ML-r²SCAN+rVV10 gives Fm-3m ThO2(110) on Pnma LaBO3(100), fit 2 (remark: this method failed a lab check) a work of separation W_sep of 1.6 J m-2. ML-r²SCAN+rVV10 predicts that I41/a SrMoO4 (001) on a Cmc21 Si2N2O (100) substrate, coincidence cell 3 (remark: this method failed a lab check) has a work of separation W_sep of 2.2 J m-2. ML-r²SCAN+rVV10 gives P63/mmc V2GaC (0001) on a P63mc CdS (11-20) substrate, coincidence cell 3 (remark: this method failed a lab check) a work of separation W_sep of 2.6 J m-2. ML-r²SCAN+rVV10 gives P-6m2 WN(10-12) on P42/mnm RuO2(110), fit 3 (remark: this method failed a lab check) a work of separation W_sep of 4.6 J m-2. ML-r²SCAN+rVV10 gives Fm-3m ScS (100) on a Pnma BaCl2 (001) substrate (remark: this method failed a lab check) a work of separation W_sep of 0.4 J m-2. ML-r²SCAN+rVV10 predicts that Im-3m Ra (111) on a Fd-3m Ge (111) substrate (remark: this method failed a lab check) has a work of separation W_sep of 1.9 J m-2. ML-r²SCAN+rVV10 predicts that F-43m ScPtSb (100) on a Fm-3m Rh (100) substrate, coincidence cell 2 (remark: this method failed a lab check) has a work of separation W_sep of 3.5 J m-2. ML-r²SCAN+rVV10 gives P42/n Zr3Ge (100) on a Fm-3m Si (100) substrate (remark: this method failed a lab check) a work of separation W_sep of 3.3 J m-2. ML-r²SCAN+rVV10 gives P3112 V6C5 (0001) on a Fd-3m NdMg2 (100) substrate (remark: this method failed a lab check) a work of separation W_sep of 3.3 J m-2. ML-r²SCAN+rVV10 gives I4/mmm Na2HgO2 (001) on a P3221 CaIr2P2 (10-10) substrate (remark: this method failed a lab check) a work of separation W_sep of 1.2 J m-2. ML-r²SCAN+rVV10 predicts that Ccce AuSn4 (001) on a Cmcm Sr2Ta2O7 (010) substrate (remark: this method failed a lab check) has a work of separation W_sep of 0.5 J m-2. ML-r²SCAN+rVV10 predicts that Fm-3m RbF(100) on Pnma SrCO3(101) (remark: this method failed a lab check) has a work of separation W_sep of 0.5 J m-2. ML-r²SCAN+rVV10 gives Fm-3m PbTe (100) on a Cmcm BaPdS2 (110) substrate (remark: this method failed a lab check) a work of separation W_sep of 0.4 J m-2. ML-r²SCAN+rVV10 predicts that F-43m BeS(110) on F-43m InAs(100) (remark: this method failed a lab check) has a work of separation W_sep of 0.3 J m-2. ML-r²SCAN+rVV10 predicts that P-3m1 TiSe2(0001) on Fm-3m TiN(100), fit 2 (remark: this method failed a lab check) has a work of separation W_sep of 1.1 J m-2. ML-r²SCAN+rVV10 predicts that P63/mmc NiAs (10-10) on a Fm-3m ZrN (100) substrate (remark: this method failed a lab check) has a work of separation W_sep of 1.7 J m-2.